ML-DFT (r2SCAN) gives C14H18N4Se2 [P-1, #2] a shear elastic modulus of 4.62 GPa. ML-DFT (r2SCAN) gives Zn4N2S [Cmcm, #63] a shear elastic modulus of 47.8 GPa. ML-DFT (r2SCAN) gives Ti2ThO6 [P-1, #2] a shear elastic modulus of 66 GPa. ML-r2SCAN+rVV10 gives BeZnMgS3 [Pna2_1, #33] a shear elastic modulus of 34.6 GPa.